Source of all values: a machine-learned model estimating the named method's output, not calculations or measurements. Some random noise has been added.

With estimated HSE06, the binding energy of the complex (> 0 is attractive) for neutral pair from neutral constituents for the Sr-Ti pair (Sr$_{\mathrm{In}}$–Ti$_{\mathrm{i}}$) in zinc-blende indium(III) phosphide (F$\bar{4}$3m) is about 1.97 eV.
Applied to the vacancy-Se pair (V_{F}–Se_{F}) in CaF2 (Fm-3m), estimated HSE06 gives the pair binding energy (neutral defects, positive = bound) as about 4.0 eV.
Property: binding energy (positive if they attract) (between neutral defects); system: the (F_i–C_In) defect complex in bixbyite indium sesquioxide; estimated HSE06 value: 1.9 eV.
For a system consisting of a defect pair in 1L MoSe₂ with the Ru adatom next to an extra H atom on the monolayer, the estimated HSE06 pair binding strength (energy by which the neutral pair lies below its separate neutral constituents) is 1.6 eV.
Checked the estimated HSE06 Eb (neutral defects, positive if bound) for a Nb dopant on an Al site paired with a Sc interstitial defect in alpha-aluminum(III) oxide (R3̄c) and got 2.1 eV.
Property: neutral-pair binding energy (positive when the pair is more stable than its separate neutral parts); system: a defect pair in 1L MoTe₂ with an added Pt atom on top of the layer next to a single Mn adatom; estimated HSE06 value: 1.14 eV.
The estimated HSE06 data give the binding energy (positive if they attract) (between neutral defects) for a cobalt–antimony defect pair (CoGa–SbGa) in monoclinic Ga2O3 as 0.4 eV.
At the estimated HSE06 level, the binding energy Eb (positive if bound) for neutral defects for a native Al interstitial next to the vanadium interstitial in theta-Al₂O₃ is about -0.3 eV.
In the estimated HSE06 description of 1L WSe₂ with an adsorbed C atom sitting right next to substitutional Ru on the W site, the binding energy (separated minus paired, all defects neutral) is 1.75 eV.
The estimated HSE06 number for the complex binding energy (neutral defects, positive means attraction) of the indium–bismuth complex (In$_\text{W}$–Bi$_\text{W}$) in tungstenite (WS$_2$) (No. 194) is about 0.9 eV.
Our estimated HSE06 estimate of the binding energy E_b for neutral pair from neutral constituents (positive if bound) for Li_Al–Sb_Al in corundum (Al2O3) is 7.5 eV.
The estimated HSE06 functional places the binding energy (positive if they attract) (between neutral defects) for a pair made of a S dopant on a Se site and the Sc interstitial (S_Se–Sc_i) in zinc-blende ZnSe (F-43m, cubic) at 1.0 eV.
For Cl at the P position neighboring a Nb interstitial defect in zincblende gallium phosphide, estimated HSE06 gives the binding energy (positive if they attract) (between neutral defects) as 1.1 eV.
The estimated HSE06 functional places the pairing energy for neutral pair from neutral constituents (positive means attraction) for a vacancy of Hf next to interstitial Cu in monoclinic HfO2 (P21/c) at 7.19 eV.
